Machine-learning estimates, not calculations

surrogate HSE06 gives W on Hf's site next to interstitial Li in monoclinic HfO2 an energy lowering upon pairing, W_Hf(+1) + Li_i(+1) → W_Hf–Li_i(+2) of -0.05 eV. estimated HSE06 predicts that titanium in place of one carbon atom beside sulfur in place of one silicon atom in 3C-SiC has a complex binding energy for total charge +2 of 1.26 eV. ML-estimated HSE06 predicts that the 1NN complex of Li on the Ga sublattice with a single Ca atom replacing Ga in zinc-blende GaAs has a binding energy (positive if they attract) (Ca_Ga(-1) + Li_Ga(-2) → Ca_Ga–Li_Ga(-3)) of -0.57 eV.